Predictions of a model fitted to DFT for known or invented materials (not calculations):

ML-r2SCAN+rVV10 predicts that amorphous Ta69Zr25Zn6 oxide (remark: a learned potential made the glass) has an elastic modulus (E) of 102 GPa.
ML-r2SCAN with HSE06's shift predicts that amorphous Zr66Y27Ta7 oxide (remark: a learned potential made the glass; this method failed a lab check) has a predicted E$_g$ (Tauc) of 5.1 eV.
ML-r2SCAN+rVV10 predicts that amorphous barium tungsten oxide (Ba$_{0.5}$W$_{0.5}$O$_2$) (remark: a learned potential made the glass) has a ΔE$_f$ of -2.8 eV per atom.
ML-r2SCAN meta-GGA gives a Nb$_3$Hf/a-Al$_2$O$_3$ stack (remark: a learned potential made the glass; this method failed a lab check) a metal gate effective work function of 3.8 eV.